{"compound": "monoclinic LiBaPO4 (lithium barium orthophosphate)", "space_group": "P21/c, no. 14", "system": "Ba_Li center", "method": "ML-r²SCAN with HSE06 band edges", "remark": "further charges may be stable", "transition level above valence band (0/-1) [eV]": 6.24}
{"compound": "Rb2PdF6", "space_group": "Fm-3m", "system": "O on F's site", "method": "ML-r²SCAN with HSE06 band edges", "remark": "further charges may be stable", "transition level above valence band (0/-1) [eV]": 4.16}